| formula | space group | case | method | result |
|---|---|---|---|---|
| (210)-oriented CsCl-type AlOs surface | - | - | ML-r²SCAN+rVV10 | work function 4.65 eV |
| Ca3Cd3Te2O12 | Imm2 | temperature: 300 | ML-r2SCAN | mean lattice thermal conductivity with one isotope of each element at 300 K by the Boltzmann equation in r2SCAN 1.79 W/(m K) |